Surrogate-model predictions for known or invented materials (not first-principles results).

[ML-r2SCAN+rVV10] BaSrGeSe4 in Ama2, (100) surface plane, from the bulk band edges: E_vac − E_VBM = 4.67 eV
[ML-r2SCAN] Si4P6OsRh in C2/c, (010) surface plane, from the bulk band edges: E_vac − E_VBM = 5.25 eV
[ML-HSE06] ordered Mg0.75Zn0.25O in Cm, (010) surface plane, from the bulk band edges: E_vac − E_VBM = 6.62 eV
[ML-HSE06] Ga4Al2O9 in P-3c1, (0001) surface plane, from the bulk band edges: E_vac − E_VBM = 7.53 eV
[ML-HSE06] Mg3HfO6 in R-3, (11-20) surface plane, from the bulk band edges: E_vac − E_VBM = 6.55 eV
[ML-r2SCAN+rVV10] Al2GaAs3 in I-4m2, (001) surface plane, from the bulk band edges: E_vac − E_VBM = 5.27 eV
[ML-r2SCAN] La4C3 in I-43d, (100) surface plane, from the bulk band edges: E_vac − E_VBM = 2.48 eV
[ML-r2SCAN] AgAlO2 in Pna21, (010) surface, from the bulk band edges: E_vac − E_VBM = 6.35 eV
[ML-HSE06] double perovskite LiLa2OsO6, (11-3) surface plane, from the bulk band edges: E_vac − E_VBM = 5.85 eV
[ML-HSE06] InTaO4 (indium orthotantalate) in P2/c, (010) surface plane, from the bulk band edges: E_vac − E_VBM = 8.04 eV
[ML-HSE06] KBiMo2O8 in P-3m1, (10-12) surface plane, from the bulk band edges: E_vac − E_VBM = 8.11 eV
[ML-HSE06] BaNiF4 (barium nickel tetrafluoride) in Cmc21, (110) surface plane, from the bulk band edges: E_vac − E_VBM = 7.14 eV
[ML-r2SCAN] In2TeS4 in P42/mcm, (100) surface plane, from the bulk band edges: E_vac − E_VBM = 6.32 eV
[ML-r2SCAN+U] MnRuGeO6 in P42nm, (100) surface plane, from the bulk band edges: E_vac − E_VBM = 7.10 eV
[ML-r2SCAN+rVV10] YAgZnTe3 in R3m, (11-23) surface plane, from the bulk band edges: E_vac − E_VBM = 5.09 eV
[ML-r2SCAN+rVV10] Ba2SiTe4 in Pbam, (011) surface plane, from the bulk band edges: E_vac − E_VBM = 4.19 eV